Machine-learning estimates, not calculations

1. K₂Te(110) [Fm3̄m]/CdSnP₂(110) [I4̄2d] interface: estimated r2SCAN+rVV10 W_sep 0.57 J/m²
2. SrHg(110) [Pm3̄m]/MgPd(111) [Pm3̄m] interface: estimated r2SCAN+rVV10 W_sep 2.12 J/m²
3. P63/mmc Pm(0001) on Fm-3m PbF2(111): estimated r2SCAN+rVV10 (remark: this method failed a lab check: work of separation) W_sep 2.08 J/m²
4. TiW(110) [Fd3̄m] [bcc (110)]/Co₂FeAl(110) [Fm3̄m] interface: estimated r2SCAN+rVV10 W_sep 5.07 J/m²
5. Cmce Ga(111) on P63/mmc Zr(10-11): estimated r2SCAN+rVV10 W_sep 3.16 J/m²
6. Nb₂₁S₈(110) [I4/m]/Ta(110) [Im3̄m] interface: estimated r2SCAN+rVV10 W_sep 4.31 J/m²
7. Ta₅B₆(010) [Cmmm]/Cd₂GeAs₄(001) [Pnma] interface: estimated r2SCAN+rVV10 (remark: this method failed a lab check: work of separation) W_sep 2.02 J/m²
8. TiB₂(0001) [P6/mmm]/ZrO₂(101) [P4₂/nmc] interface: estimated r2SCAN+rVV10 (remark: this method failed a lab check: work of separation) W_sep 2.71 J/m²
9. Hf(0001) on GaN(11−20) (wurtzite structure): estimated r2SCAN+rVV10 (remark: this method failed its lab check) W_sep 3.27 J/m²
10. I4/mcm Cr5B3(001) on F-43m InP(100): estimated r2SCAN+rVV10 (remark: this method failed a lab check: work of separation) W_sep 3.65 J/m²
11. SrRuO₃(010) [Pnma]/NbRh₃(100) [Pm3̄m] interface: estimated r2SCAN+rVV10 W_sep 4.36 J/m²
12. ZrS(001) [P4/nmm]/TbHg(111) [Pm3̄m] interface: estimated r2SCAN+rVV10 W_sep 1.49 J/m²
13. Rh(111) [Fm3̄m]/TiSi₂(010) [Fddd] interface: estimated r2SCAN+rVV10 W_sep 4.6 J/m²
14. Pnma PtSi(100) on Fm-3m CaSe(100): estimated r2SCAN+rVV10 (remark: this method failed a lab check: work of separation) W_sep 0.9 J/m²
15. V₆C₅(0001) [P3₁12]/LiGa(111) [Fd3̄m] interface: estimated r2SCAN+rVV10 W_sep 2.27 J/m²
16. P4/mmm NbIr(110) on Pbam Y4C5(110): estimated r2SCAN+rVV10 W_sep 3.05 J/m²
17. KGa₃(112) [I4̄m2]/K₂UO₄(001) [I4/mmm] interface: estimated r2SCAN+rVV10 W_sep 0.51 J/m²
18. Cr₃Si(110) [Pm3̄n]/In(001) [I4/mmm] interface: estimated r2SCAN+rVV10 W_sep 3.13 J/m²
19. P63/mmc Tc(0001) on P63/mmc WSe2(0001): estimated r2SCAN+rVV10 (remark: this method failed a lab check: work of separation) W_sep 1.19 J/m²
20. PdTe(101̄0) [P6₃/mmc]/ScGe₂(010) [Cmcm] interface: estimated r2SCAN+rVV10 W_sep 1.56 J/m²
21. TiSi₂(010) [Fddd]/LaZn(110) [Pm3̄m] interface: estimated r2SCAN+rVV10 W_sep 2.4 J/m²
22. ZnSiN₂(100) [Pna2₁]/AgAlO₂(112̄0) [P6₃/mmc] interface: estimated r2SCAN+rVV10 W_sep 2.22 J/m²
23. TiB₂(101̄1) [P6/mmm]/RbSmSe₂(0001) [R3̄m] interface: estimated r2SCAN+rVV10 (remark: this method failed a lab check: work of separation) W_sep 0.41 J/m²
24. ScGe₂(021) [Cmcm]/ZrSi₂(010) [Cmcm] interface: estimated r2SCAN+rVV10 W_sep 2.87 J/m²
25. P63/mcm Sc5Si3(0001) on Cmce Ga(100): estimated r2SCAN+rVV10 W_sep 2.89 J/m²
26. Fd-3m Si(100) on P-4m2 Si3Ge(110) [diamond structure (100)]: estimated r2SCAN+rVV10 W_sep 1.93 J/m²
27. YB₂(101̄0) [P6/mmm]/Ca₂Ge(001) [Pnma] interface: estimated r2SCAN+rVV10 (remark: this method failed a lab check: work of separation) W_sep 2.56 J/m²
28. Fm-3m TaN(100) on P-4m2 InGaSb2(100) [zincblende (110)]: estimated r2SCAN+rVV10 (remark: this method failed a lab check: work of separation) W_sep 1.12 J/m²
29. Mo₂GaC(0001) [P6₃/mmc]/CuInS₂(110) [I4̄2d] interface: estimated r2SCAN+rVV10 (remark: this method failed a lab check: work of separation) W_sep 2.96 J/m²
30. LaAsTe(001) [Pnma]/ZnS(110) [F4̄3m] interface: estimated r2SCAN+rVV10 W_sep 0.62 J/m²
31. Ir₃Ge₇(110) [Im3̄m]/Hf₅Te₄(100) [I4/m] interface: estimated r2SCAN+rVV10 W_sep 1.32 J/m²
32. Ir(110) [Fm3̄m]/Sr₄P₂O(001) [I4/mmm] interface: estimated r2SCAN+rVV10 (remark: this method failed a lab check: work of separation) W_sep 2.34 J/m²